Formula	Method	Remark	Electron barrier [eV]
BAs(110) with a Pd$_{3}$B overlayer	ML-r2SCAN with HSE06 band edges	this method failed a lab check	1.44
BeTe(001) with a HfN overlayer	ML-r2SCAN with HSE06 band edges	this method failed a lab check	1.88
GaN(000$\bar{1}$) with a Ti$_{2}$Pd$_{3}$ overlayer	ML-r2SCAN with HSE06 band edges	this method failed a lab check	0.85
Ag on AlGaN2(000-1)	ML-r2SCAN with HSE06 band edges	this method failed a lab check	3.32
SiGe(100) with a PtTe$_{2}$ overlayer	ML-r2SCAN with HSE06 band edges	this method failed a lab check	0.66
ZnO(10$\bar{1}$0) with a CoIn$_{3}$ overlayer	ML-r2SCAN with HSE06 band edges	this method failed a lab check	0.00
AlGaN$_{2}$(10$\bar{1}$0) with a NiSi overlayer	ML-r2SCAN with HSE06 band edges	this method failed a lab check	1.60
AlSb(001) with a CoSn$_{2}$ overlayer	ML-r2SCAN with HSE06 band edges	this method failed a lab check	1.00
O-terminated diamond(111) with a HfAl$_{3}$ overlayer	ML-r2SCAN with HSE06 band edges	this method failed a lab check	3.05
AlGaN$_{2}$(10$\bar{1}$0) with a ScGa$_{3}$ overlayer	ML-r2SCAN with HSE06 band edges	this method failed a lab check	1.58
Ag3In on AlGaN2(0001)	ML-r2SCAN with HSE06 band edges	this method failed a lab check	1.57
GaN(10$\bar{1}$0) with a RhSn$_{2}$ overlayer	ML-r2SCAN with HSE06 band edges	this method failed a lab check	1.25
4H-SiC(000$\bar{1}$) with a Li overlayer	ML-r2SCAN with HSE06 band edges	this method failed a lab check	2.36
ScPd2Ga on Si(111)	ML-r2SCAN with HSE06 band edges	this method failed a lab check	0.40
Ge(100) with a Nb$_{3}$Os overlayer	ML-r2SCAN with HSE06 band edges	this method failed a lab check	0.50
GaAs(100) with a Ca$_{5}$Si$_{3}$ overlayer	ML-r2SCAN with HSE06 band edges	this method failed a lab check	0.50
AlGaN$_{2}$(10$\bar{1}$0) with a TiOs overlayer	ML-r2SCAN with HSE06 band edges	this method failed a lab check	1.38
Ga$_{2}$AsP(110) with a PdGa$_{5}$ overlayer	ML-r2SCAN with HSE06 band edges	this method failed a lab check	1.26
ScPd on H-terminated diamond(110)	ML-r2SCAN with HSE06 band edges	this method failed a lab check	4.69
Si(110) with a ScPt$_{3}$ overlayer, with segregated H	ML-r2SCAN with HSE06 band edges	this method failed a lab check	0.61
ZnO(000$\bar{1}$) with a PdPb$_{2}$ overlayer	ML-r2SCAN with HSE06 band edges	this method failed a lab check	0.72
c-BN(001) with a Hf$_{5}$Si$_{3}$ overlayer	ML-r2SCAN with HSE06 band edges	this method failed a lab check	3.11
GaSb(110) with a MoIr$_{3}$ overlayer	ML-r2SCAN with HSE06 band edges	this method failed a lab check	0.28
Pd on Ge(001)	ML-r2SCAN with HSE06 band edges	this method failed a lab check	0.63